These calculated values have been blurred a little, so none is exact

[approximate HSE06] GaN, B_Ga-Zn_Ga pair: pairing energy (energy released on pairing) for E_F at midgap = 0.25 eV
[approximate HSE06] m-HfO2, Ca_Hf-Lu_Hf pair (remark: the host may rearrange around Ca_Hf–Lu_Hf(+1); the host may rearrange around Ca_Hf(0)): pairing energy (energy released on pairing) for (Ca_Hf-Lu_Hf)¹⁺ formed from Ca_Hf⁰ + Lu_Hf¹⁺ = 1 eV
[approximate HSE06] baddeleyite (ZrO2), Ga_Zr-Si_Zr pair (remark: the host may rearrange around Ga_Zr–Si_Zr(+2); the host may rearrange around Ga_Zr(+1)): pairing energy (energy released on pairing) for (Ga_Zr-Si_Zr)²⁺ formed from Ga_Zr¹⁺ + Si_Zr¹⁺ = 0.66 eV
[approximate HSE06] ordered Hf0.5Zr0.5O2 (No. 7), W_Hf-Y_Zr pair, an ordered alloy: pairing energy (energy released on pairing) for (W_Hf-Y_Zr)¹⁺ formed from W_Hf²⁺ + Y_Zr¹⁻ = 0.28 eV
[approximate HSE06] sapphire (Al2O3), C_O-Ti_Al pair (remark: C_O–Ti_Al(+5) may not be converged; C_O(+4) may not be converged): pairing energy (energy released on pairing) for (C_O-Ti_Al)⁵⁺ formed from C_O⁴⁺ + Ti_Al¹⁺ = -1.55 eV
[approximate HSE06] 4H-SiC (P63mc), Sc on Si's site next to Sc on Si's site: pairing energy (energy released on pairing) for (Sc_Si-Sc_Si)⁰ formed from Sc_Si⁰ + Sc_Si⁰ = 0.08 eV
[approximate HSE06] Si, As_Si-P_Si pair: pairing energy (energy released on pairing) for neutral defects = 0.65 eV
[approximate HSE06] wurtzite AlN (P63mc), Sc on Al's site next to Zr on Al's site: pairing energy (energy released on pairing) for neutral defects = 0.37 eV
[approximate HSE06] tetragonal SrTiO3 (No. 140), La_Sr-V_Sr pair (remark: sensitive to the host's soft mode; the perfect host can distort, which the reference lacks): pairing energy (energy released on pairing) for E_F at midgap = -0.09 eV
[approximate HSE06] hexagonal La2O3 (No. 164), Zr_La-V_La pair (remark: the host may rearrange around Zr_La–v_La(-4); Zr_La–v_La(-4) may not be converged): pairing energy (energy released on pairing) for (Zr_La-V_La)⁴⁻ formed from Zr_La¹⁻ + V_La³⁻ = 0.06 eV
[approximate HSE06] monoclinic Ga2O3, Si_Ga-V_O pair (remark: Si_Ga–v_O(+3) has rearranged away from the named sites): pairing energy (energy released on pairing) for (Si_Ga-V_O)³⁺ formed from Si_Ga¹⁺ + V_O²⁺ = -0.55 eV
[approximate HSE06] diamond-cubic Ge (Fd-3m), N on Ge's site next to Si on Ge's site: pairing energy (energy released on pairing) for (N_Ge-Si_Ge)¹⁻ formed from N_Ge¹⁻ + Si_Ge⁰ = 0.42 eV
[approximate HSE06] alpha-quartz SiO2 (P3221), S on O's site next to S on O's site: pairing energy (energy released on pairing) for neutral defects = 0.21 eV